A fitted model's guesses:

ML-r2SCAN+rVV10 gives amorphous Se44Ga28In28 oxide (remark: a learned potential made the glass) a mass density ρm of 5.04 g/cm^3.
ML-r2SCAN+rVV10 gives the Ga₂Te₅(101)/B₆As(01-12) interface (remark: this method failed a lab check) a work of separation of 1.79 J/m2.
ML-r2SCAN+U gives RuCoAgO₄ in Pna2₁, #33 (absolute temperature 300 K) a κL (isotopically pure) of 4.3 W/(m·K).
ML-r2SCAN+rVV10, without spin-orbit coupling, over all directions predicts that Zr₂PtSe₆ in P-31m, #162 has an effective mass of electrons of 0.82 m0.
ML-r2SCAN+rVV10 gives the SnNb₂O₆(100)/GaP(110) interface (remark: this method failed a lab check) a work of separation of 0.40 J/m2.
ML-r2SCAN+U gives Hf₂TiGe₂ in I4/mmm, #139 a bulk modulus B0 of 136 GPa.
ML-r2SCAN predicts that a neutral In vacancy in Ir3In7 in Im-3m (In-rich) has a defect formation enthalpy ΔHf of 1.93 eV.
ML-PBEsol gives GaWIr₂ in Fm-3m, #225 a resistivity ρ at 300 K of 46.1 μΩ-cm.
ML-PBEsol gives Ni₁₂Y₂Sb₇ in P-6, #174 a G of 37.2 GPa.
an ML model of a dielectric-dependent hybrid + spin-orbit coupling gives CaZr0.25Sn0.75O3/NaNbO3 on BiGaO3(001) (remark: this method failed a lab check) a conduction band step from CaZr₀.₂₅Sn₀.₇₅O₃ to NaNbO₃ of -1.96 eV.
ML-r2SCAN+rVV10 with HSE06 band edges gives the Bi₂Ir₂O₇(111)/SiGe(110) interface (remark: this method failed a lab check) an n-type Schottky barrier height of 0.76 eV.
ML-r2SCAN predicts that lanthana in Ia-3, #206 has a direction-averaged coefficient of linear thermal expansion (CLTE) at 300 K of 7.5 ppm/K.
ML-PBEsol predicts that a neutral C vacancy in ErVAlC in P63mc (C-rich) has a defect formation enthalpy ΔHf of 2.66 eV.
ML-r2SCAN gives Al₂₉.₃₆Si₁₁.₇₅La₀.₈₄O₃₆.₅₇N₂₁.₄₈ glass (remark: a learned potential made the glass) a predicted bandgap with tail states of 3.16 eV.
ML-r2SCAN gives a neutral Rh vacancy in ZnCr8Ir8Rh in I4/mmm (Rh-rich) a defect formation enthalpy ΔHf of 2.34 eV.
ML-r2SCAN predicts that Bi₃₁ZrTi₂₉ in Amm2, #38 has a bulk modulus B0 of 80 GPa.
ML-HSE06 gives PdSb₂O₆ in P-31m, #162 an enthalpy of formation of -1.14 eV per atom.
ML-r2SCAN gives Sn₆Cu₄CaSb₇(01-12) in R-3m, #166 a vacuum work function of 4.40 eV.
ML-r2SCAN gives Al₃ReSi₂RuW₁₀ in R-3m, #166 an enthalpy of formation of -0.12 eV per atom.
ML-r2SCAN+rVV10 predicts that AlScRb₃Te₃As₃ in Cmm2, #35 has a G of 11.9 GPa.
ML-r2SCAN predicts that W₃Zr₃Y₆N₁₆ in Pm, #6 has a predicted bandgap energy of 1.43 eV.
ML-r2SCAN gives YSc14GaCo7Ni18 in P2/m a predicted bandgap energy of 0.00 eV.
ML-r2SCAN predicts that a neutral missing Zn atom in HfZnN₂ in Pna2₁, #33 (zinc chemical potential at its upper limit) has a defect formation enthalpy ΔHf of 5.00 eV.
ML-r2SCAN gives FeRhSi in P-62m, #189 a resistivity ρ at 300 K of 72 μΩ-cm.
ML-r2SCAN gives Hf5Zr3Cu2Ir2Rh3 in Cmm2 an enthalpy of formation of -0.71 eV per atom.
ML-r2SCAN+rVV10 predicts that Y₄SbAs₂ in Cmcm, #63 has a plasma energy of 2.04 eV.
ML-r2SCAN with HSE06's shift predicts that Ta-La-Pb-O glass (cation ratio Ta:La:Pb = 58:28:14) (remark: a learned potential made the glass; this method failed a lab check) has a predicted optical band gap Eg from the Tauc plot of 4.46 eV.
ML-r2SCAN with hybrid band edges predicts that 4H-SiC covered by amorphous Zr₀.₉P₀.₁O₂.₀₅ (remark: a learned potential made the glass; this method failed a lab check) has a conduction band step from 4H-SiC to Zr₀.₉P₀.₁O₂.₀₅ of 0.58 eV.
ML-r2SCAN+rVV10 predicts that Al₅In₂LaO₁₂ in R32, #155 has an enthalpy of formation of -3.06 eV per atom.
ML-r2SCAN with HSE06 band edges predicts that a Zr₃Ir/α-Ga₂O₃(0001) Schottky junction (remark: this method failed a lab check) has an n-type Schottky barrier height of 0.02 eV.
ML-r2SCAN with HSE06 band edges gives Al on Hf's site in Zn2HfF8 in C2/m (remark: further charges may be stable) an acceptor level (1-/0) above Ev of 2.49 eV.
ML-G0W0 with spin-orbit coupling predicts that VAgRb₂S₄ in P-1, #2 has a predicted bandgap energy of 2.80 eV.